Estimated by a model fitted to DFT

With ML-estimated HSE06, we obtain for a Sc_Hf substitution beside arsenic replacing an oxygen atom in polar orthorhombic HfO2 (remark: shallow levels aren't counted) a +6/+4 level relative to the VBM of 1.18 eV.
With ML-predicted HSE06, we obtain for substitutional Be on the Ga site directly beside the Ga interstitial in α-GaN (remark: shallow levels aren't counted) a +2/0 charge-state transition energy above the VBM of 2.94 eV.
Calculations on a C_N substitution paired with Ga at a N site in wurtzite AlN (P63mc) with ML-estimated HSE06 (remark: shallow levels aren't counted) yield a thermodynamic charge transition level (+1/0) from the valence band of 2.27 eV.
With surrogate HSE06, we obtain for tungsten at a silicon site beside platinum in place of one carbon atom in 4H-SiC (P63mc) (remark: shallow levels aren't counted) a ε(+3/+2) above the valence band maximum of 0.15 eV.
Calculations on the nearest-neighbour pair of Sr at a site normally held by Al and N occupying one O site in alpha-Al2O3 (R-3c) with estimated HSE06 (remark: shallow levels aren't counted) yield a position of the +3/+2 level above the VBM of 0.59 eV.